formula  space group  theory  result
Ba2Hf7O22Si3 (0 1 0)  C2/m, monoclinic  an ML model of the study of adsorption in HSE06+D4 (starting from r²SCAN's structures)  adsorption energy of F by HSE06+D4 0.35 eV
As2GeZn (1 1 0)  I-42d, tetragonal  ML-r²SCAN+D4  ionization energy 5.18 eV